Approximate values: calculated results with some random noise added.

Modelling Al- or Ga-site Be at the Al₀.₂₅Ga₀.₇₅N-on-GaN(0001) interface (2.85×10¹⁴ atoms/cm²) with approximate hybrid DFT (HSE06), one finds that the partition energy (inside Al0.25Ga0.75N less inside GaN) is 0.1 eV.
In the approximate DFT (r2SCAN) description of the fluorine-tungsten pair (F(S)–W(Mo)) in molybdenite (molybdenum disulphide) (P6₃/mmc, no. 194), the lowest energy found relative to the nearest pair (charge +1, 3.98 Å apart) is 0.0 eV.
The binding energy (positive if they attract) (Cd_Ga(-1) + Cd_Ga(-1) → Cd_Ga–Cd_Ga(-2)) for the cadmium-cadmium pair (Cd(Ga)–Cd(Ga)) in gallium(III) phosphide, according to approximate hybrid DFT (HSE06), is 0.29 eV.
What does approximate hybrid DFT (HSE06) give for the partition energy (inside AlAs less inside GaAs) of substitutional Te on the As site at the AlAs/GaAs(001) interface (1.56×10¹⁴ atoms/cm²)? -0.1 eV.
Note that the approximate r²SCAN+rVV10 unrelaxed work of separation for Cr (110)/1L-GeS (remark: the sheet didn't stay whole) is about 5.38 J/m².
The approximate hybrid DFT (HSE06) value of the partition energy (inside In0.5Ga0.5As less inside InP) for Te in place of As or P at the interface of In0.5Ga0.5As on InP(001) (1.43×10¹⁴ per cm²) is about -0.25 eV.
Modelling the interface of Ge on Si0.25Ge0.75(001) (remark: the alloy is an ordered stand-in) with approximate hybrid DFT (HSE06), one finds that the conduction band offset (Ge less Si0.25Ge0.75) is 0.1 eV.
In the case of the chlorine-niobium pair (Cl(O)–Nb(Zr)) in monoclinic zirconium dioxide, the transition level above valence band (+4/+2) from approximate DFT (r2SCAN) is about -0.6 eV.
Within the approximate hybrid DFT (HSE06) approximation, the energy relative to the main interface site (in place of Si, in the interior of Si) for substitutional Bi on the Si site at the GaP/Si(001) interface (1.69×10¹⁴ atoms/cm²) takes the value -0.01 eV.
The migration barrier (in all three dimensions) obtained with approximate DFT (r2SCAN) for diffusion of interstitial carbon in indium(III) phosphide (q = 0, unpaired electrons: 2) (remark: If the spin changes on the way, to 0 unpaired electrons, the barrier in r2SCAN could be as low as 1.05 eV; If the spin changes on the way, to 0 unpaired electrons, the barrier in HSE06 could be as low as 1.12 eV) is 1.27 eV.
Evaluating the metastable transition level below conduction band (0/-1) for the sulfur-scandium pair (S(O)–Sc(Hf)) in baddeleyite-type hafnia (remark: a level of S_O–Sc_Hf may be missing) with approximate hybrid DFT (HSE06) gives 4.0 eV.
